{"compound": "interface of Al0.75Ga0.25P0.25Sb0.75 with In0.8125Ga0.1875As0.625P0.375, pseudomorphic on GaAs(001)", "method": "ML-HSE06+SOC", "remark": "this method failed a lab check", "electron barrier from the first layer into the second [eV]": -0.42}
{"compound": "interface of GaN with In0.125Al0.6875Ga0.1875N, pseudomorphic on Mg0.3125Zn0.6875O(0001)", "method": "ML-HSE06+SOC", "remark": "this method failed a lab check", "electron barrier from the first layer into the second [eV]": 0.43}
{"compound": "interface of AlP with Ga0.625In0.375As, pseudomorphic on AlAs(110)", "method": "ML-HSE06+SOC", "remark": "this method failed a lab check", "electron barrier from the first layer into the second [eV]": -0.08}
{"compound": "interface of ZnSe0.75S0.25 with Ga0.25Al0.75As, pseudomorphic on Ge(110)", "method": "ML-HSE06+SOC", "remark": "this method failed a lab check", "electron barrier from the first layer into the second [eV]": 0.31}
{"compound": "interface of Cd0.3125Hg0.6875Te with Zn0.0625Cd0.8125Mg0.125Te, pseudomorphic on ZnTe(001)", "method": "ML-HSE06+SOC", "remark": "this method failed a lab check", "electron barrier from the first layer into the second [eV]": 0.97}
{"compound": "interface of Mg0.625Zn0.375Te with Mg0.1875Cd0.8125Se, pseudomorphic on GaSb(001)", "method": "ML-HSE06+SOC", "remark": "this method failed a lab check", "electron barrier from the first layer into the second [eV]": -1.36}
{"compound": "interface of InAs with Ga0.75In0.25As, pseudomorphic on Al0.125Ga0.875Sb(001)", "method": "ML-HSE06+SOC", "remark": "this method failed a lab check", "electron barrier from the first layer into the second [eV]": 0.09}
{"compound": "interface of Si with Al0.8125Ga0.1875As0.4375P0.5625, pseudomorphic on Si0.8125Ge0.1875(001)", "method": "ML-HSE06+SOC", "remark": "this method failed a lab check", "electron barrier from the first layer into the second [eV]": 0.28}
{"compound": "interface of Zn0.75Cd0.25S0.8125Se0.1875 with Mg0.125Zn0.875S, pseudomorphic on GaAs(001)", "method": "ML-HSE06+SOC", "remark": "this method failed a lab check", "electron barrier from the first layer into the second [eV]": 0.35}
{"compound": "interface of In0.625Al0.0625Ga0.3125P with Ga0.1875Al0.8125As, pseudomorphic on GaAs(001)", "method": "ML-HSE06+SOC", "remark": "this method failed a lab check", "electron barrier from the first layer into the second [eV]": 0.15}
{"compound": "interface of In0.125Ga0.875As0.125Sb0.875 with GaSb0.8125As0.1875, pseudomorphic on GaAs(110)", "method": "ML-HSE06+SOC", "remark": "this method failed a lab check", "electron barrier from the first layer into the second [eV]": 0.15}
{"compound": "In0.4375Ga0.5625As/AlAs0.6875P0.3125 on GaAs(001)", "method": "ML-HSE06+SOC", "remark": "this method failed a lab check", "electron barrier from the first layer into the second [eV]": 0.30}
{"compound": "interface of Mg0.625Cd0.375Se with MgS, pseudomorphic on AlAs0.8125Sb0.1875(110)", "method": "ML-HSE06+SOC", "remark": "this method failed a lab check", "electron barrier from the first layer into the second [eV]": 0.60}
{"compound": "interface of In0.3125Al0.6875As0.375Sb0.625 with InP0.75As0.25, pseudomorphic on In0.81Al0.19As(001)", "method": "ML-HSE06+SOC", "remark": "this method failed a lab check", "electron barrier from the first layer into the second [eV]": -0.89}
{"compound": "interface of InAs with Al0.375Ga0.625As0.625Sb0.375, pseudomorphic on In0.375Ga0.625As(001)", "method": "ML-HSE06+SOC", "remark": "this method failed a lab check", "electron barrier from the first layer into the second [eV]": 0.96}
{"compound": "interface of In0.3125Al0.3125Ga0.375N with Ga0.3125Al0.6875N, pseudomorphic on GaN(0001)", "method": "ML-HSE06+SOC", "remark": "this method failed a lab check", "electron barrier from the first layer into the second [eV]": 1.33}
{"compound": "interface of Al0.3125In0.6875P with In0.25Ga0.75As0.375Sb0.625, pseudomorphic on CdS0.5Se0.5(110)", "method": "ML-HSE06+SOC", "remark": "this method failed a lab check", "electron barrier from the first layer into the second [eV]": -0.07}
{"compound": "In0.3125Ga0.6875As/In0.875Al0.125P on GaAs(001)", "method": "ML-HSE06+SOC", "remark": "this method failed a lab check", "electron barrier from the first layer into the second [eV]": 0.32}
{"compound": "interface of Zn0.8125Cd0.1875S0.1875Se0.8125 with GaP0.25As0.75, pseudomorphic on GaAs(110)", "method": "ML-HSE06+SOC", "remark": "this method failed a lab check", "electron barrier from the first layer into the second [eV]": 0.16}
{"compound": "interface of GaSb0.8125As0.1875 with In0.625Al0.375As0.5Sb0.5, pseudomorphic on GaSb(001)", "method": "ML-HSE06+SOC", "remark": "this method failed a lab check", "electron barrier from the first layer into the second [eV]": 0.06}
{"compound": "interface of InP0.4375As0.5625 with Al0.1875In0.8125P, pseudomorphic on GaAs(110)", "method": "ML-HSE06+SOC", "remark": "this method failed a lab check", "electron barrier from the first layer into the second [eV]": 0.50}
{"compound": "interface of Cd0.8125Mg0.1875S0.9375Te0.0625 with Ga0.3125Al0.6875As, pseudomorphic on InP(001)", "method": "ML-HSE06+SOC", "remark": "this method failed a lab check", "electron barrier from the first layer into the second [eV]": 0.66}
{"compound": "interface of Ga0.9375Al0.0625As with Al0.125Ga0.875As0.8125Sb0.1875, pseudomorphic on InSb(001)", "method": "ML-HSE06+SOC", "remark": "this method failed a lab check", "electron barrier from the first layer into the second [eV]": 0.19}
{"compound": "CdSe/In0.1875Al0.3125Ga0.5As0.375Sb0.625 on ZnTe(110)", "method": "ML-HSE06+SOC", "remark": "this method failed a lab check", "electron barrier from the first layer into the second [eV]": 0.59}